# Estimates from a network trained on simulations for known or invented materials (not simulated directly)

Calculations on Ni5RuAl3Te (#12) with ML-r2SCAN yield a plasma frequency of 3.3 eV.
With ML-HSE06 on a learned potential's paths, we obtain for Ge vacancy diffusion in Bi8Ge6O23 (#1) (ion charge: 1, path: the easiest) a migration energy of 2.0 eV.
Calculations on GeRu2O6 (#65) with ML-r2SCAN yield a shear modulus of 117 GPa.
With ML-r2SCAN, we obtain for a (001)-oriented Sc5IrMg4 surface (#123) a surface energy per unit area of 1.0 J/m².
With ML-HSE06, we obtain for Ca4HfMg3WN8 (R-3m) a formation energy per atom of -1.1 eV per atom.
Calculations on MgSc(CN2)N (#160) with ML-r2SCANh (remark: without LO-TO splitting) yield a highest-frequency Γ mode without LO–TO splitting of 2163 cm-1.
With ML-r2SCAN, we obtain for crystalline Ta3Fe on amorphous ZrO2 with 7 O/nm² between them (remark: a learned potential made the glass) an unrelaxed work of separation of 3.1 J/m².
With ML-r2SCAN+rVV10, we obtain for the (011) surface of Cs2NdDySe2S2 (Pm) (from the bulk band edges) (remark: 4f levels left out) an E_vac − E_VBM of 4.4 eV.